Estimates for ideal, clean interfaces

Task: estimate the ML-estimated r2SCAN+rVV10 result for TaRu (111) deposited on Rb2CaH4 (001) (remark: this method failed a lab check: work of separation).
Answer: work per unit area to separate the interface into two free surfaces 0.9 J m⁻²

Q: What does ML-estimated r2SCAN+rVV10 give for Pnma SrNbO3(010) on Fm-3m CaSe(100) (remark: this method failed a lab check: work of separation)?
A: The work per unit area to separate the interface into two free surfaces is 1.5 J m⁻².

Q: What does ML-estimated r2SCAN+rVV10 give for YbHg (110) deposited on ScB2 (10-11)?
A: The work per unit area to separate the interface into two free surfaces is 2.2 J m⁻².

Task: estimate the ML-estimated r2SCAN+rVV10 result for YB2 (10-11) deposited on BaMoO3 (110).
Answer: work per unit area to separate the interface into two free surfaces 1.9 J m⁻²

Q: What does ML-estimated r2SCAN+rVV10 give for MnIr (112) deposited on VB2 (10-11)?
A: The work per unit area to separate the interface into two free surfaces is 3.8 J m⁻².

Task: estimate the ML-estimated r2SCAN+rVV10 result for F-43m BeSe(110) on P213 FeSi(110).
Answer: work per unit area to separate the interface into two free surfaces 0.8 J m⁻²

Q: What does ML-estimated r2SCAN+rVV10 give for I4/mcm Pt3Ge(101) on C2/c Nb2O5(100) (remark: this method failed a lab check: work of separation)?
A: The work per unit area to separate the interface into two free surfaces is 1 J m⁻².

Q: What does ML-estimated r2SCAN+rVV10 give for O-terminated PdCoO2 (0001) covered by Sr (111) (remark: this method has passed no lab check, and failed one on pairs that react)?
A: The reversible work per unit area to separate the interface into two free surfaces is 4.7 J m⁻².

Q: What does ML-estimated r2SCAN+rVV10 give for I4/mmm Sr2ZnN2(001) on R-3m NaYS2(10-14)?
A: The work per unit area to separate the interface into two free surfaces is 1.5 J m⁻².

Task: estimate the ML-estimated r2SCAN+rVV10 result for Ru2Si (001) deposited on MnIr (112).
Answer: work per unit area to separate the interface into two free surfaces 5.3 J m⁻²

Q: What does ML-estimated r2SCAN+rVV10 give for Hf (0001) deposited on RuAl2 (001) (remark: this method failed a lab check: work of separation)?
A: The work per unit area to separate the interface into two free surfaces is 3.9 J m⁻².

Q: What does ML-estimated r2SCAN+rVV10 give for Yb (100) deposited on ZrB2 (11-20)?
A: The work per unit area to separate the interface into two free surfaces is 2.4 J m⁻².

Task: estimate the ML-estimated r2SCAN+rVV10 result for HoTl (100) deposited on Pt (111).
Answer: work per unit area to separate the interface into two free surfaces 4.9 J m⁻²

Q: What does ML-estimated r2SCAN+rVV10 give for RbIO3 (11-20) deposited on CuAlS2 (110)?
A: The work per unit area to separate the interface into two free surfaces is 0.9 J m⁻².

Task: estimate the ML-estimated r2SCAN+rVV10 result for K (111) deposited on PtSe2 (0001).
Answer: work per unit area to separate the interface into two free surfaces 0.9 J m⁻²

Task: estimate the ML-estimated r2SCAN+rVV10 result for ScNi2 (110) deposited on TiRe (100).
Answer: work per unit area to separate the interface into two free surfaces 5 J m⁻²

Q: What does ML-estimated r2SCAN+rVV10 give for ZrW2 (110) deposited on Ta4AlC3 (0001)?
A: The work per unit area to separate the interface into two free surfaces is 4.7 J m⁻².

Task: estimate the ML-estimated r2SCAN+rVV10 result for Na (100) deposited on BaNbO3 (100).
Answer: work per unit area to separate the interface into two free surfaces 1 J m⁻²

Task: estimate the ML-estimated r2SCAN+rVV10 result for Zn3P2 (001) deposited on Cu3NbSe4 (100).
Answer: work per unit area to separate the interface into two free surfaces 0.9 J m⁻²

Q: What does ML-estimated r2SCAN+rVV10 give for body-centered cubic W (110) deposited on In4Te3 (010) (remark: this method failed a lab check: work of separation)?
A: The work per unit area to separate the interface into two free surfaces is 1.2 J m⁻².

Task: estimate the ML-estimated r2SCAN+rVV10 result for Co2AlSi2 (0001) deposited on Ag2MoO4 (111) (remark: this method failed a lab check: work of separation).
Answer: work per unit area to separate the interface into two free surfaces 1.3 J m⁻²

Q: What does ML-estimated r2SCAN+rVV10 give for LuS (100) deposited on Co2FeSi (100)?
A: The work per unit area to separate the interface into two free surfaces is 3 J m⁻².

Task: estimate the ML-estimated r2SCAN+rVV10 result for I-4 BAsO4(100) on F-43m CdTe(110).
Answer: work per unit area to separate the interface into two free surfaces 0.4 J m⁻²

Q: What does ML-estimated r2SCAN+rVV10 give for Pm-3m NdB6(111) on P63/mmc K3As(0001) (remark: this method failed a lab check: work of separation)?
A: The work per unit area to separate the interface into two free surfaces is 0.8 J m⁻².

Q: What does ML-estimated r2SCAN+rVV10 give for Nb6C5 (021) deposited on CoPt (001)?
A: The work per unit area to separate the interface into two free surfaces is 3.7 J m⁻².

Task: estimate the ML-estimated r2SCAN+rVV10 result for TaIr3 (111) deposited on Au (111).
Answer: work per unit area to separate the interface into two free surfaces 3.2 J m⁻²

Task: estimate the ML-estimated r2SCAN+rVV10 result for HfN (001) covered by AgMg (110) (remark: this method has passed no lab check, and failed one on pairs that react).
Answer: reversible work per unit area to separate the interface into two free surfaces 1.8 J m⁻²

Task: estimate the ML-estimated r2SCAN+rVV10 result for Pnma SrZrO3(001) on Fm-3m CaF2(111).
Answer: work per unit area to separate the interface into two free surfaces 1.1 J m⁻²

Task: estimate the ML-estimated r2SCAN+rVV10 result for Li2SiO3 (100) covered by Na (110) (remark: this method failed a lab check: a work of adhesion's change between two substrates).
Answer: reversible work per unit area to separate the interface into two free surfaces 0.3 J m⁻²

Q: What does ML-estimated r2SCAN+rVV10 give for Os(0001) on YF3(010) (β-YF3 structure) (remark: this method failed a lab check: a work of adhesion's change between two substrates)?
A: The reversible work per unit area to separate the interface into two free surfaces is 0.4 J m⁻².

Task: estimate the ML-estimated r2SCAN+rVV10 result for Pt3Si (11-1) deposited on YbSi2 (10-11).
Answer: work per unit area to separate the interface into two free surfaces 3.2 J m⁻²

Task: estimate the ML-estimated r2SCAN+rVV10 result for 6H SiC(0001)B on P63/mmc WS2(0001).
Answer: work per unit area to separate the interface into two free surfaces 0.6 J m⁻²